Estimated by a model fitted to DFT

[estimated r²SCAN+rVV10] TiTc (110) (Pm3̄m)/Bi₂O₃ (010) (P2₁/c) (remark: this method failed a lab check: work of separation): ideal work of separation (W_sep) = 1.63 J/m2
[estimated r²SCAN+rVV10] Hf₅Ge₃ (0001) (P6₃/mcm)/GeSe (100) (Pnma) (remark: this method failed a lab check: work of separation): ideal work of separation (W_sep) = 2.33 J/m2
[estimated r²SCAN+rVV10] Ti₂AlN (101̄0) (P6₃/mmc)/ZrO₂ (110) (P2₁/c) (remark: this method failed a lab check: work of separation): ideal work of separation (W_sep) = 1.16 J/m2
[estimated r²SCAN+rVV10] Fe₃Al (100) (Fm3̄m)/CuFeO₂ (011̄2) (R3̄m) (remark: this method failed a lab check: work of separation): ideal work of separation (W_sep) = 2.03 J/m2